ML-DFT-r2SCAN predicts that a (103)-oriented L10-ordered FeAu surface has a hydrogen adsorption energy calculated with the r²SCAN functional of -0.35 eV.
an ML model of the study of adsorption in HSE06 (starting from r²SCAN's structures) gives a (110)-oriented Co3 Fe5 O12 surface (Ia-3d) an OH adsorption energy (HSE06) of 0.33 eV.
ML-DFT-r2SCAN gives a (120)-oriented O8 Pd2 Rh2 Tl1 surface (Amm2) a hydrogen adsorption energy calculated with the r²SCAN functional of -2.05 eV.
ML-DFT-r2SCAN predicts that a (101)-oriented Al2 Ge1 Mn1 surface (P4/nmm) has a sulfur adsorption energy calculated with the r²SCAN functional of -1.84 eV.
ML-DFT-r2SCAN predicts that the (11-20) surface of FeRu5Si2 (P-3m1) has a hydrogen adsorption energy calculated with the r²SCAN functional of -0.77 eV.
ML-RPBE gives a (001)-oriented Ir2 Ni2 Rh1 surface (Cmcm) a DFT (RPBE) adsorption energy for N* of -0.25 eV.
ML-RPBE predicts that a (110)-oriented Cu2 O5 Ti1 surface (C2/c) has a DFT (RPBE) adsorption energy for N* of 1.74 eV.
ML-RPBE gives the (310) surface of NbMo (Pm-3m) a *OH adsorption energy ΔE from RPBE of -1.41 eV.
ML-RPBE predicts that a (11-22)-oriented Pt3 Tm5 surface (P6_3/mcm) has a DFT (RPBE) adsorption energy for H* of -0.74 eV.
ML-BEEF-vdW, on RPBE's structures gives a (001)-oriented Cu3 Pt1 Zn4 surface (Pmma) an energy of adsorption Ead of nitrogen at the BEEF-vdW level of 1.23 eV.
ML-RPBE gives the (001) surface of Ti5VMn6 (C2/m) a DFT (RPBE) adsorption energy for O* of -2.43 eV.
an ML model of the study of adsorption in HSE06 (starting from r²SCAN's structures) predicts that the (001) surface of BiAsO3 (P21212) has a DFT-HSE06 adsorption energy of atomic hydrogen of 1.10 eV.
ML-RPBE predicts that a (001)-oriented Cu6 Hf5 Pt1 surface (Cmmm) has a *OH adsorption energy ΔE from RPBE of -1.69 eV.
ML-DFT-r2SCAN predicts that a (001)-oriented B3 Nb2 Ni1 surface (Fmmm) has an oxygen adsorption energy calculated with the r²SCAN functional of -1.96 eV.
an ML model of the study of adsorption in HSE06 (starting from r²SCAN's structures) predicts that the (221) surface of Hf2Pd2Sn (P4/mbm) has a DFT-HSE06 adsorption energy of atomic hydrogen of -0.85 eV.
ML-BEEF-vdW, on RPBE's structures gives a (001)-oriented Co12 Ge1 Sn2 Zn9 surface (Pmm2) an E_ads of CO (BEEF-vdW) of -1.28 eV.